Compound, Method, Remark, Result
Cu₂ZnSiTe₄(110) covered by triclinic HfZrO₄(101) [baddeleyite (-101)], ML-r2SCAN+rVV10, this method failed a lab check, work of separation (WoS) 0.74 J/m2
VS₂/1L-MoSi₂N₄ junction, ML-r2SCAN+rVV10, -, rigid work of separation 0.32 J/m2